Q: What does ML-r2SCAN with HSE06 band edges give for the Nb_Pd defect in orthorhombic Sr5PdSe3O13 (Pbam, orthorhombic) (under the most favorable growth conditions for the defect) (remark: further charges may be stable)?
A: The defect formation energy at mid-gap is 3.2 eV.

Q: What does ML-r2SCAN+rVV10 give for Pb and Li on each other's sites in Li3Pb2PaS6 (C2/m) (charge: 0)?
A: The formation energy of a pair of neighbouring anti-site defects is 0.4 eV.

Q: What does ML-DFT (r2SCAN) give for monoclinic V11Mn8Al5 (C2/m, monoclinic)?
A: The predicted energy gap is 0.0 eV.

Task: estimate the ML-r2SCAN+rVV10 result for non-crystalline Y–Zr–Al–O (18.5 at.% Y, 11.3 at.% Zr, 7.9 at.% Al and 62.3 at.% O) (remark: a learned potential made the glass).
Answer: mass per unit volume 4.9 g/cc

Q: What does ML-hybrid DFT (HSE06) give for the (100) surface of Ga7AlP8 (F-43m) (from the bulk band edges)?
A: The IP is 5.4 eV.

Q: What does ML-r2SCAN+rVV10 give for non-crystalline Al–Lu–Hf–Si–O (13.5 at.% Al, 10.8 at.% Lu, 10.5 at.% Hf, 2.6 at.% Si and 62.6 at.% O) (remark: a learned potential made the glass)?
A: The mass per unit volume is 7.0 g/cc.

Task: estimate the ML-r2SCAN+rVV10 result for non-crystalline Al–B–Pb–Si–O (17.7 at.% Al, 11.2 at.% B, 6 at.% Pb, 5.2 at.% Si and 59.8 at.% O) (remark: a learned potential made the glass).
Answer: energy of formation ΔEf -2.8 eV per atom

Task: estimate the ML-hybrid DFT (HSE06) result for rhombohedral K2HgZrI6 (R3, rhombohedral).
Answer: predicted energy gap 2.2 eV

Task: estimate the ML-r2SCAN+rVV10 result for a-ZrNi (atomic ratio Zr:Ni = 65:35, 2.188 g/cc) (remark: a learned potential made the glass).
Answer: E-modulus 80 GPa

Task: estimate the ML-DFT (r2SCAN) result for the (112) surface of K2Cu2SnSe4 (Ibam).
Answer: surface energy 0.3 J/m2

Q: What does ML-hybrid DFT (HSE06) give for rhombohedral Cs4La3PrS8 (R-3m, rhombohedral) (remark: 4f levels left out)?
A: The predicted energy gap is 3.2 eV.

Q: What does ML-hybrid DFT (HSE06) give for cubic Cu3NbO4 (I23, cubic)?
A: The predicted energy gap is 2.4 eV.

Q: What does ML-r2SCAN+rVV10 with HSE06 band edges give for tetragonal Nb5Te4(110) on cubic Ca4Al6O13(100), lattice match 2 (remark: this method failed a lab check)?
A: The n-SBH is 1.7 eV.

Q: What does ML-DFT (r2SCAN) give for Be2Fe on 6H-SiC(0001)?
A: The interfacial energy σ is 2.7 J/m2.

Q: What does ML-HSE06 with spin–orbit coupling give for the junction between In0.5Al0.125Ga0.375As and Al0.25Ga0.75P, coherently strained to (001)-oriented InP (remark: this method failed a lab check)?
A: The ΔEv (In0.5Al0.125Ga0.375As relative to Al0.25Ga0.75P) is 0.1 eV.

Q: What does ML-DFT (r2SCAN) give for orthorhombic Sc2In2Ga7Rh5 (Cmc2_1, orthorhombic)?
A: The unscreened plasma frequency is 3.3 eV.